Estimates, from a fitted model

# ML-estimated direct gap [electronvolts]
ZnIn2O4: 3.40
NiGe3P3: 0.98
Ba0.98Al0.1Sc0.04Fe0.01B1.9Sn0.97O6: 4.99
Rb2PbBr2: 2.17
Sn0.9In0.1S: 1.29
Na9Nb2Co3O14: 2.88
YbNdO3 [Fm-3m]: 3.14
Cs2AgBiBr0.8I5.2: 2.03